ML estimates (not calculations).

Calculations on Ca5OGa2 [I4/mcm] with ML-r2SCAN meta-GGA yield a ρλ product along the best axis of 26.3 ×10⁻¹⁶ Ω m².

Calculations on the Cu(111)/Ti-terminated Ti2AlC(0001) (211 MAX structure) interface with ML-r2SCAN+rVV10 yield an interfacial spacing d of 2.26 Å.

Calculations on Zn3BaAg4 [Pmm2, No. 25] with ML-r2SCAN meta-GGA yield an absorptive part of the interband relative permittivity at 1.5 eV of 22.1.

Calculations on BeCs2F5 [P4/mmm, No. 123] with ML-r2SCAN+U and HSE06 yield a birefringence Δn of 0.114.